Estimates for ideal, clean interfaces

Fe3Al (100) deposited on MgO (100) was studied in ML-estimated r²SCAN+rVV10 (remark: this method failed a lab check: work of separation), where its work of separation equals 1.8 J/m².
Within ML-estimated r²SCAN+rVV10, P63/mmc WB2(0001) on Fd-3m YIr2(111) is found to have a work of separation of 4.6 J/m².
Within ML-estimated r²SCAN+rVV10, the HfSiO4 (100) (zircon structure)–Pd (001) interface (remark: this method failed a lab check: a work of adhesion's change between two substrates) is found to have a work of separation of 1.1 J/m².
ErAs (100) deposited on GaAs (100) was studied in ML-estimated r²SCAN+rVV10 (remark: this method failed a lab check: work of separation), where its work of separation equals 1.2 J/m².